Estimates, from a fitted model

IIRC the ML-estimated fundamental gap of LiNb0.96Ta0.04O3 (R3c) is around 4.54 eV.
It is well established that the ML-estimated band gap of Co(SiSb)₃ is 0.48 eV.
Sr₀.₁Cd₀.₉Cu₂SiTe₄'s ML-estimated band gap is 1.64 eV.
We take the ML-estimated band gap of Fe0.8Ba0.2S to be 0.48 eV.